Estimates for ideal, clean interfaces

According to ML-predicted r2SCAN+rVV10, NbP(103) covered by Ti₃AlC₂(0001) has a work of separation W_sep of 4.24 J/m2.